Surrogate-model predictions

ScB2(11-20) on a Na3AgO2(001) substrate by ML-estimated r²SCAN+rVV10 (remark: this method failed a lab check: work of separation) => work of separation 1.69 J m⁻²
IrGe(001) on a Re(0001) substrate by ML-estimated r²SCAN+rVV10 => work of separation 3.72 J m⁻²
Co2FeAl(100) on a Si(100) substrate by ML-estimated r²SCAN+rVV10 (remark: this method failed a lab check: work of separation) => work of separation 5.24 J m⁻²
Ir(110) on a hexagonal NbN(10-11) substrate by ML-estimated r²SCAN+rVV10 => work of separation 5.29 J m⁻²
Nb3B4(001) on a MgAg(111) substrate by ML-estimated r²SCAN+rVV10 => work of separation 2.82 J m⁻²
P21/c Pt5Se4(001) on P6/mmm TaB2(0001) by ML-estimated r²SCAN+rVV10 => work of separation 2.94 J m⁻²
Nb4N5(100) on a Ba2SnO4(001) substrate by ML-estimated r²SCAN+rVV10 (remark: this method failed a lab check: work of separation) => work of separation 1.39 J m⁻²
Fm-3m YSb(100) on Pnma PtSi(100) by ML-estimated r²SCAN+rVV10 => work of separation 1.59 J m⁻²